Values estimated by a neural network.

formula & symmetry & functional & effective mass of electrons [m_e] \\
\hline
Rb2NaSmF6 & Fm-3m & ML-r2SCAN & 0.52 \\
Hg$_3$V$_6$Sc$_4$O$_{24}$ & P$\bar{1}$ & ML-r2SCAN & 3.4 \\
Na2ScSbTe4 & R-3m & ML-r2SCAN+rVV10 & 0.63 \\
Li$_4$OF$_2$ & R$\bar{3}$m & ML-r2SCAN & 0.68 \\
CaBa$_2$Na$_3$As$_2$P & Amm2 & ML-r2SCAN+rVV10 & 0.41 \\
Au$_2$WMoAl$_2$O$_{12}$ & Pbcn & ML-r2SCAN & 1.77 \\
C$_{14}$H$_{11}$BrO$_2$W & P4mm & ML-r2SCAN+rVV10 & 5.5 \\
K3AgMnCl6 & R-3c & ML-r2SCAN+U+rVV10 & 0.52 \\